Predictions of a model fitted to DFT for real and hypothetical materials.

When P63/mmc LaSeF(10-10) on P4mm PbTiO3(100) is calculated with ML-r2SCAN+rVV10 (remark: this method failed a lab check), the work of separation is 0.8 J m⁻².
We ran ML-r2SCAN+rVV10 on Co₃PrB₂ in P6/mmm and found that its G is 120 GPa.
We ran ML-r2SCAN+rVV10 on a-Si₀.₄₇Y₀.₃₁B₀.₂₂O₀.₇₂₈N₀.₆₇₂ (remark: a learned potential made the glass) and found that its Young's modulus is 118 GPa.
We ran ML-r²SCAN on Sn₃Ca₇TeSe₉ in P1̄ and found that its B0 is 47 GPa.
When Al₉Co₂Si in P1 is calculated with ML-r²SCAN, the B0 is 113 GPa.
When the (001) surface of Co5ZnAl4 in P4/mmm is calculated with ML-r²SCAN, the r²SCAN adsorption energy of O is -1.1 eV.
When the (010) surface of Cd2AlO2N in Cmc21 is calculated with ML-r²SCAN, the VBM depth below vacuum is 5.3 eV.
We ran ML-HSE06 on a learned potential's paths on Ti migration by the interstitial mechanism in TiCoSi4WO2 in P2/c (charge: 2, path: the easiest) and found that its Em is 1.4 eV.